Surrogate-model predictions (not calculations)

[ML-r2SCAN and PBEsol+U] Ba2Cu2MnO2S2 (I4/mmm): strongest infrared line wavenumber = 259 cm⁻¹
[ML-r2SCAN+rVV10 and HSE06] orthorhombic GeH₅MnO₄P (Pnma, No. 62): strongest infrared line wavenumber = 1164 cm⁻¹
[ML-r2SCAN and PBEsol+U] orthorhombic Ga₆Cd₅O₁₄ (Cmc2₁, No. 36): strongest infrared line wavenumber = 502 cm⁻¹
[ML-r2SCAN meta-GGA] AgGe3NbO9 (P-6c2): strongest infrared line wavenumber = 745 cm⁻¹